Estimated by a model fitted to DFT

ML-predicted r2SCAN+rVV10 run on tetragonal Ti3Ge(110) deposited on tetragonal NbAs(001) finished: work of separation per unit area = 5 J/m^2